Rough figures, taken from calculations and perturbed at random

{"formula": "α-aluminium oxide", "sg": "R-3c, no. 167", "case": "Cuᵢ-N_O", "xc": "approximate hybrid DFT (HSE06)", "remark": "N_O–Cu_i(+5) may not be converged", "binding energy for N_O⁺³ + Cuᵢ⁺² ⇌ (N_O-Cuᵢ)⁺⁵ (energy cost of separating the pair) [eV]": -1.78}
{"formula": "o-hafnium dioxide", "sg": "Pca2₁, no. 29", "case": "Y_Hf-Si_Hf", "xc": "approximate hybrid DFT (HSE06)", "binding energy for neutral pair from neutral constituents (energy cost of separating the pair) [eV]": 0.87}
{"formula": "monoclinic zirconium oxide", "sg": "P2₁/c, no. 14", "case": "N_O-Ge_Zr", "xc": "approximate hybrid DFT (HSE06)", "remark": "the host may rearrange around Ge_Zr–N_O(+7); Ge_Zr–N_O(+7) may not be converged; Ge_Zr–N_O(+5) has rearranged away from the named sites", "(+7/+5) defect level below the bottom of the conduction band [eV]": 4.86}
{"formula": "IGZO (InGaZnO₄)", "sg": "P2/m, no. 10", "case": "Mg_Zn-Hf_In, chemically ordered alloy", "xc": "approximate hybrid DFT (HSE06)", "binding energy for E_F = E_v + E_g/2 (energy cost of separating the pair) [eV]": 0.04}
{"formula": "Si", "sg": "Fd-3m", "case": "As migration by the vacancy mechanism, diamond-cubic, on Si's site, paired with a vacancy of Si, charge 0, unpaired electrons: 1", "xc": "approximate DFT (r2SCAN)", "ΔE_m for 3D migration [eV]": 1.47}
{"formula": "β-silicon nitride", "case": "diffusion of interstitial Al, charge state +1", "xc": "approximate hybrid DFT (HSE06)", "migration barrier along [0 0 1] [eV]": 0.39}
{"formula": "β-gallia", "case": "Hᵢ-F_O", "xc": "approximate hybrid DFT (HSE06)", "binding energy for n-type limit, E_F = E_c (energy cost of separating the pair) [eV]": 0.54}
{"formula": "4H-silicon carbide", "sg": "P6₃mc, no. 186", "case": "Va_C-O_C", "xc": "approximate hybrid DFT (HSE06)", "binding energy for O_C⁺² + Va_C⁰ ⇌ (O_C-Va_C)⁺² (energy cost of separating the pair) [eV]": 1.48}
{"formula": "HZO (HfZrO₄)", "sg": "Pc, no. 7", "case": "Va_Zr-F_O, chemically ordered alloy", "xc": "approximate hybrid DFT (HSE06)", "remark": "F_O–v_Zr can rearrange into a lower defect; v_Zr can rearrange into a lower defect", "binding energy for E_F = E_v + E_g/2 (energy cost of separating the pair) [eV]": 1.42}
{"formula": "2H-aluminum nitride", "case": "Va_N-Be_Al", "xc": "approximate hybrid DFT (HSE06)", "(+1/0) defect level below the bottom of the conduction band [eV]": 4.09}
{"formula": "zincblende zinc(II) sulfide", "case": "diffusion of interstitial Pt, charge state 0", "xc": "approximate DFT (r2SCAN)", "ΔE_m for 3D migration [eV]": 0.76}
{"formula": "h-BN", "sg": "P63/mmc", "case": "interstitial H next to interstitial H", "xc": "approximate hybrid DFT (HSE06)", "remark": "H_i–H_i(+2) is lower with its parts further apart", "binding energy for p-type limit, E_F = E_v (energy cost of separating the pair) [eV]": -0.64}